| Compound | Symmetry | Functional | Largest shear thickness coupling k2 [%] |
|---|---|---|---|
| Ga$_{2}$HgSe$_{4}$ | I-4 | ML-DFT-r2SCAN | 2.2 |
| BaZnIn4Te4Se4 | I-42m | ML-r²SCAN+rVV10 and r²SCAN | 1.7 |
| InRhS$_{3}$ | Pna2$_{1}$ | ML-DFT-r2SCAN | 1.6 |
| MgCoAs2O7 | P1 | ML-r²SCAN+U and HSE06 | 4.9 |
| In$_{2}$BeTe$_{2}$S$_{2}$ | C2 | ML-r²SCAN+rVV10 and r²SCAN | 1.7 |
| ZnGeSb2 | I-42d | ML-DFT-r2SCAN | 0.3 |
| GaSc$_{3}$O$_{6}$ | Cmc2$_{1}$ | ML-DFT-r2SCAN | 2.5 |
| Gd3FeHgS7 | P63 | ML-r²SCAN and HSE06 | 3.3 |
| CeSiBO$_{5}$ | P3$_{1}$ | ML-r²SCAN+U and HSE06 | 0.8 |
| TaScSi2O8 | I-4m2 | ML-DFT-r2SCAN | 1.5 |
| ordered Ga$_{0.25}$Al$_{0.75}$P | P-43m | ML-DFT-r2SCAN | 0.0 |
| Ge$_{3}$O$_{8}$As | P-4 | ML-r²SCAN+rVV10 and r²SCAN | 6.1 |
| Al$_{5}$As$_{3}$Se$_{3}$ | Pmm2 | ML-DFT-r2SCAN | 1.0 |
| NaH$_{2}$AsO$_{4}$ | Pna2$_{1}$ | ML-DFT-r2SCAN | 4.3 |
| CuMgLuAs$_{2}$ | P3m1 | ML-r²SCAN+rVV10 and r²SCAN | 12.5 |
| In$_{2}$AuCuS$_{4}$ | Fmm2 | ML-r²SCAN+rVV10 and r²SCAN | 3.7 |